Bi2TiO5 (space group P2_1/c)
functional: ML-HSE06
predicted band-gap energy: 4.0 eV

Ag7LiF12 (space group R-3)
functional: ML-HSE06
predicted band-gap energy: 0.1 eV

C10H15ClCuP2O2S (space group P-1)
functional: ML-HSE06
predicted band-gap energy: 3.7 eV

Pb15Zr16GeO48 (space group Imm2)
functional: ML-HSE06
predicted band-gap energy: 3.5 eV

Rb3GaSb2 (space group Ibam)
functional: ML-G0W0 with spin-orbit coupling
predicted band-gap energy: 1.4 eV

Sb4SiS8 (space group F-43m)
functional: ML-HSE06
predicted band-gap energy: 1.6 eV

Mg2CrV3O11 (space group P-1)
functional: ML-HSE06
predicted band-gap energy: 3.6 eV

CoNb3Se6 (space group P6_322)
functional: ML-HSE06
predicted band-gap energy: 0.0 eV

AgCd3Pb3F20 (space group P6_3/m)
functional: ML-HSE06
predicted band-gap energy: 2.3 eV

CuRhSnS4 (space group Imma)
functional: ML-HSE06
predicted band-gap energy: 1.5 eV

TcGa2Sn (space group P4_2/mnm)
functional: ML-GW (G0W0@HSE06)
predicted band-gap energy: 0.6 eV

CuScGeS4 (space group I-4)
functional: ML-DD-r2SCANH with spin-orbit coupling
predicted band-gap energy: 3.1 eV

Ag2RuCl5 (space group Cmcm)
functional: ML-HSE06
predicted band-gap energy: 1.0 eV

SrH10C14NO5 (space group P-1)
functional: ML-HSE06
predicted band-gap energy: 3.5 eV

YBiO3 (space group R3c)
functional: ML-HSEsol
predicted band-gap energy: 4.4 eV

SrSb2Te4 (space group C2/m)
functional: ML-HSE06
predicted band-gap energy: 1.1 eV

LiAsTe2 (space group C2/m)
functional: ML-HSE06
predicted band-gap energy: 0.6 eV

Ti2FeCo2Sb3 (space group P3m1)
functional: ML-HSE06
predicted band-gap energy: 0.0 eV

rubidium perchlorate (space group P2_1/m)
functional: ML-HSE06
predicted band-gap energy: 7.9 eV

Pb3Bi3HgTe8 (space group R-3m)
functional: ML-HSE06
predicted band-gap energy: 0.0 eV

YLu3Ti4Se4O10 (space group P-3m1)
functional: ML-DD-RSH-CAM with spin-orbit coupling
predicted band-gap energy: 1.5 eV

SmRh4O8 (space group R-3m)
functional: ML-HSE06
remark: 4f levels left out
predicted band-gap energy: 0.0 eV

Mg7In16SnTe16Se16 (space group C2)
functional: ML-HSEsol
predicted band-gap energy: 1.3 eV

TlGa(SO4)2 (space group P321)
functional: ML-HSE06
predicted band-gap energy: 6.2 eV

Na2MnSnTe4 (space group I-4)
functional: ML-HSE06
predicted band-gap energy: 1.8 eV

Ca2In4SeS7 (space group P2_13)
functional: an ML model of an optimally tuned hybrid with spin-orbit coupling
predicted band-gap energy: 2.5 eV

VW3Se5Sn3 (space group R3m)
functional: ML-HSE06
predicted band-gap energy: 0.0 eV

Ba2SrTaO6 (space group C2/m)
functional: ML-HSE06
predicted band-gap energy: 0.0 eV

LiMg3SiSe4Br3 (space group P-3)
functional: ML-HSE06
predicted band-gap energy: 3.5 eV

Ga3InN4 (space group Cmcm)
functional: ML-HSE06
predicted band-gap energy: 2.1 eV

Ni7H11ClHf2O2S (space group P-1)
functional: ML-HSE06
predicted band-gap energy: 0.7 eV

In5Th4Sb (space group I4/m)
functional: ML-HSE06
predicted band-gap energy: 0.0 eV